Predictions of a model fitted to DFT for known or invented materials.

At the ML-r2SCAN level, orthorhombic TaLaSr2N4 [Pmn21] shows an electronic polarisability of 21.6 Å³ per formula unit.

According to ML-HSE06, trigonal Al35O3N33 [P3m1] has an electronic polarisability of 49.5 Å³ per formula unit.

According to ML-r2SCAN, SrYAgSe2O [Cmcm] has an electronic polarisability of 19.6 Å³ per formula unit.

According to ML-r2SCAN and r2SCAN+rVV10, Ca4Sb2S [I-42d] has an electronic polarisability of 33.5 Å³ per formula unit.